formula	space group	system	method	remark	midgap formation energy [eV]
Li2CuVSe4	P-42m, tetragonal	substitutional fluorine on the selenium site (F_Se), in the growth limit that most favours this defect	ML-r2SCAN+rVV10 with HSE06 band edges	further charges may be stable	1.87